Estimates from a network trained on simulations (not simulated directly)

With ML-HSE06, we obtain for interstitial Li in ZnZrO3 (space group P21/c) (remark: further charges may be stable) a (+/0) defect level above the top of the valence band of 4.84 eV.
Calculations on MgMoO₆Te (space group P2₁2₁2, No. 18) with ML-r2SCAN yield a r2SCAN-calculated ε_inf of 4.25.